Rough figures, taken from calculations and perturbed at random

approximate HSE06 predicts that a vacancy on the N sublattice and the B-on-Si substitution on neighbouring sites in orthorhombic Si2N2O (remark: B_Si–v_N can rearrange into a lower defect) has a transition level above valence band (0/-2) of 4.9 eV.

approximate HSE06 gives Mg substituting for Si as a nearest neighbour of one C atom in place of a host Si atom in α-quartz SiO2 (remark: the host may rearrange around C_Si–Mg_Si(+1); C_Si–Mg_Si can rearrange into a lower defect) a location of ε(+1/0) above the valence band edge of 1.41 eV.

approximate HSE06 predicts that Lu on Hf's site next to Zr on Hf's site in monoclinic HfO2 [P21/c] has an energy of the +1/0 transition above the valence band top of 0.2 eV.

approximate HSE06 predicts that As on the Ga sublattice with As occupying one Ga site as its nearest neighbour in zinc-blende GaAs (remark: the host may rearrange around As_Ga–As_Ga(0); at or just beyond a band edge in HSE06) has a (0/-2) level measured from the valence band maximum of 1.65 eV.

approximate HSE06 predicts that a V_Al vacancy next to an extra, interstitial hydrogen atom in zinc-blende AlAs (remark: v_Al–H_i can rearrange into a lower defect) has a 0/-1 charge-state transition energy above the VBM of 0.01 eV.

approximate HSE06 gives the Na_Ca substitutional defect as a nearest neighbour of one H atom in an interstitial position in CaF2 [Fm-3m] a 0/-2 ionization level above the VBM of 6.83 eV.

approximate HSE06 predicts that the Cl_O substitutional defect in the first coordination shell of H at an interstitial site in alpha-Al2O3 (remark: a lower state of Cl_O–H_i(+3) may be missing) has a +3/+2 charge-state transition energy above the VBM of 0.71 eV.

approximate HSE06 predicts that C on B's site next to interstitial H in BN [F-43m] has an energy of the +2/+1 transition above the valence band top of 0.9 eV.

approximate HSE06 predicts that a V_Hf vacancy in HfZrO4 [Pc] (an ordered alloy) (remark: the host may rearrange around v_Hf(-1); v_Hf can rearrange into a lower defect) has a -1/-2 charge-state transition energy above the VBM of 1.56 eV.

approximate HSE06 gives Al on La's site next to a vacancy of O in A-type La2O3 a thermodynamic charge transition level (+2/+1) from the valence band of 3.17 eV.

approximate HSE06 gives C on Si's site in beta-Si3N4 [P63/m] a (+1/0) level measured from the valence band maximum of 0.24 eV.

approximate HSE06 gives B on Si's site next to Sc on Si's site in 4H-SiC (remark: at or just beyond a band edge in HSE06) a ε(+1/0) − E_V of -0.11 eV.

approximate HSE06 gives a vacancy left by a missing Ge atom and a vacant Ge site on neighbouring sites in germanium (remark: v_Ge–v_Ge(0) may not be converged) a transition level above valence band (0/-2) of 0.33 eV.

approximate HSE06 gives the nearest-neighbour configuration of Hf on the Y sublattice and the Al_Y substitutional defect in cubic Y2O3 [Ia-3] a ε(+2/+1) − E_V of 0.12 eV.

approximate HSE06 predicts that the nearest-neighbour configuration of a single Si vacancy and an empty O lattice site in hafnon, HfSiO4 (remark: the host may rearrange around v_O–v_Si(+1); v_O–v_Si can rearrange into a lower defect) has a ε(+1/-2) referenced to the valence band edge of 2.6 eV.

approximate HSE06 gives substitutional Mg on the Ga site in the first coordination shell of an extra F atom between lattice sites in wurtzite GaN (remark: Mg_Ga–F_i can rearrange into a lower defect) a ε(0/-1) − E_V of 1.19 eV.